Surrogate-model predictions

Cmcm SnSe(010) covered by Pm-3m Cu3Au(100) / surrogate r2SCAN+rVV10 (remark: this method failed a lab check: work of separation) / W_sep: 1.38 J m-2
P-6m2 WC(10-10) covered by P6_3/mmc PtSn(10-10) / surrogate r2SCAN+rVV10 / W_sep: 1.95 J m-2
F-43m BeS(110) covered by R-3c GaF3(01-12) / surrogate r2SCAN+rVV10 / W_sep: 0.95 J m-2
TaN-ended TaN(11−21) (ε-TaN structure)/Pt3Sn(111) interface / surrogate r2SCAN+rVV10 (remark: this method has passed no lab check, and failed one on pairs that react) / W_sep: 2.97 J m-2
Pm-3m TaIr3(111) covered by P2_13 RhSi(110) / surrogate r2SCAN+rVV10 / W_sep: 4.13 J m-2
F-43m AlAs(100) covered by P-3m1 SrZn2As2(10-11) / surrogate r2SCAN+rVV10 / W_sep: 1.07 J m-2
Fm-3m NaI(100) covered by Ibam Ba2ZnBi2(010) / surrogate r2SCAN+rVV10 / W_sep: 0.31 J m-2
I4/mmm In(110) covered by I4/mcm Zr2Ni(211) / surrogate r2SCAN+rVV10 / W_sep: 2.97 J m-2
Ta2C(01−12) (anti-CdI2 type)/Al(111) interface / surrogate r2SCAN+rVV10 (remark: this method has passed no lab check, and failed one on pairs that react) / W_sep: 3.44 J m-2
P6/mmm BaAg5(11-21) covered by Pm-3m TbHg(100) / surrogate r2SCAN+rVV10 / W_sep: 2.19 J m-2
Pm-3m ErMg(100) covered by Fd-3m SrPd2(110) / surrogate r2SCAN+rVV10 / W_sep: 3.02 J m-2
I-42d CuAlTe2(103) covered by R3m GeTe(11-20) / surrogate r2SCAN+rVV10 / W_sep: 0.45 J m-2